Machine-learning estimates, not calculations

Within ML-r2SCAN+rVV10, Hf$_{2}$Te (001) [C2/m]/pentatitanium trisilicide (10$\bar{1}$0) [P6$_{3}$/mcm] is found to have a work of separation of 2.56 J m⁻².
Within ML-r2SCAN+rVV10, rhenium (0001) [P6$_{3}$/mmc]/ErMg (111) [Pm$\bar{3}$m] is found to have a work of separation of 3.37 J m⁻².
Au(001) on Si-ended Mo5Si3(110) (W5Si3 structure) was studied in ML-r2SCAN+rVV10 (remark: this method has passed no lab check, and failed one on pairs that react), where its work of separation equals 2.38 J m⁻².
Within ML-r2SCAN+rVV10, Pm-3m FeNi3(100) on I4/mcm Mo5Si3(110) is found to have a work of separation of 4.75 J m⁻².
Within ML-r2SCAN+rVV10, R32 Ni3Se2(01-12) on C2/m Ni3Sn4(001) is found to have a work of separation of 1.32 J m⁻².
AgCd$_{2}$GaS$_{4}$ (110) [Pmn2$_{1}$]/HZO (101) [P$\bar{1}$] [baddeleyite (-101)] was studied in ML-r2SCAN+rVV10, where its work of separation equals 0.72 J m⁻².
Cmcm YGe3(010) on P63mc MgTe(11-20) was studied in ML-r2SCAN+rVV10 (remark: this method failed a lab check: work of separation), where its work of separation equals 0.75 J m⁻².
MgAu (111) [Pm$\bar{3}$m]/tantalum arsenide (103) [I4$_{1}$md] was studied in ML-r2SCAN+rVV10, where its work of separation equals 1.56 J m⁻².
Be(0001) on ReB2(11−20) (rhenium diboride structure) was studied in ML-r2SCAN+rVV10 (remark: this method has passed no lab check, and failed one on pairs that react), where its work of separation equals 4.33 J m⁻².
P6/mmm NbB2(11-20) on I4/m Ti4O5(100) was studied in ML-r2SCAN+rVV10, where its work of separation equals 3.27 J m⁻².
copper indium oxide (11$\bar{2}$0) [R$\bar{3}$m]/cesium dichloroiodide (01$\bar{1}$2) [R$\bar{3}$m] was studied in ML-r2SCAN+rVV10, where its work of separation equals 0.49 J m⁻².
Within ML-r2SCAN+rVV10, Fm-3m Pt(111) on P3121 AlPO4(10-10) (remark: this method failed a lab check: work of separation) is found to have a work of separation of 0.69 J m⁻².
Within ML-r2SCAN+rVV10, CaMg$_{2}$Sb$_{2}$ (0001) [P$\bar{3}$m1]/lithium selenide (111) [Fm$\bar{3}$m] is found to have a work of separation of 0.44 J m⁻².
CuZn (110) on a lanthanum oxybromide (001) substrate was studied in ML-r2SCAN+rVV10 (remark: this method failed a lab check: a work of adhesion's change between two substrates), where its work of separation equals 0.27 J m⁻².
Within ML-r2SCAN+rVV10, germanium selenide (001) [Pnma]/aluminum arsenide (100) [F$\bar{4}$3m] is found to have a work of separation of 0.96 J m⁻².
Fd-3m YIr2(100) on Pnna GeAsSe(001) was studied in ML-r2SCAN+rVV10 (remark: this method failed a lab check: work of separation), where its work of separation equals 2.07 J m⁻².
Within ML-r2SCAN+rVV10, hafnium (0001) on a sodium tantalate (010) substrate (remark: this method failed a lab check: a work of adhesion's change between two substrates) is found to have a work of separation of 1.36 J m⁻².
Within ML-r2SCAN+rVV10, iron trigallide (101) [P4$_{2}$/mnm]/Ba$_{3}$P$_{4}$ (100) [Fdd2] is found to have a work of separation of 1.7 J m⁻².
Within ML-r2SCAN+rVV10, CuPd (110) on a N-terminated tungsten carbide-structured tantalum nitride (10$\bar{1}$2) substrate (remark: this method has passed no lab check, and failed one on pairs that react) is found to have a work of separation of 2.14 J m⁻².
Within ML-r2SCAN+rVV10, diiridium phosphide (111) [Fm$\bar{3}$m]/cadmium chloride (0001) [R$\bar{3}$m] (remark: this method failed a lab check: work of separation) is found to have a work of separation of 0.42 J m⁻².
Within ML-r2SCAN+rVV10, silver (001) on a hafnium disilicide (111) substrate (remark: this method has passed no lab check, and failed one on pairs that react) is found to have a work of separation of 1.98 J m⁻².
Within ML-r2SCAN+rVV10, molybdenum monocarbide (10$\bar{1}$0) [P$\bar{6}$m2]/La$_{4}$Ti$_{3}$O$_{12}$ (0001) [R$\bar{3}$] (remark: this method failed a lab check: work of separation) is found to have a work of separation of 0.75 J m⁻².
Within ML-r2SCAN+rVV10, SrSn$_{2}$As$_{2}$ (0001) [R$\bar{3}$m]/BaMg$_{2}$Bi$_{2}$ (0001) [P$\bar{3}$m1] (remark: this method failed a lab check: work of separation) is found to have a work of separation of 0.45 J m⁻².
tantalum nitride (10$\bar{1}$1) [P$\bar{6}$2m]/lithium nitride (10$\bar{1}$0) [P6/mmm] was studied in ML-r2SCAN+rVV10 (remark: this method failed a lab check: work of separation), where its work of separation equals 1.71 J m⁻².
Within ML-r2SCAN+rVV10, P63/mmc Ti(10-10) on P63/mmc Ru(10-11) is found to have a work of separation of 6.12 J m⁻².
Within ML-r2SCAN+rVV10, SrGa$_{4}$ (103) [I4/mmm]/Ti$_{5}$Se$_{4}$ (110) [I4/m] is found to have a work of separation of 0.93 J m⁻².
Within ML-r2SCAN+rVV10, chromium tetraboride (100) [Pnnm]/magnesium iodide (01$\bar{1}$1) [P$\bar{3}$m1] (remark: this method failed a lab check: work of separation) is found to have a work of separation of 1.62 J m⁻².
Within ML-r2SCAN+rVV10, lanthanum (0001) [P6$_{3}$/mmc]/HfIr$_{3}$ (111) [Pm$\bar{3}$m] is found to have a work of separation of 3.78 J m⁻².
Within ML-r2SCAN+rVV10, Fm-3m Ca(100) on C2/c SrAl4O7(110) (remark: this method failed a lab check: work of separation) is found to have a work of separation of 1.74 J m⁻².
Pm-3m AuZn(100) on F-43m TmNiSb(100) was studied in ML-r2SCAN+rVV10 (remark: this method failed a lab check: work of separation), where its work of separation equals 2.38 J m⁻².
niobium diboride (10$\bar{1}$1) [P6/mmm]/tantalum diboride (0001) [P6/mmm] was studied in ML-r2SCAN+rVV10, where its work of separation equals 4.61 J m⁻².
Within ML-r2SCAN+rVV10, terbium monotelluride (100) [Fm$\bar{3}$m]/niobium monoxide (100) [Pm$\bar{3}$m] is found to have a work of separation of 2.19 J m⁻².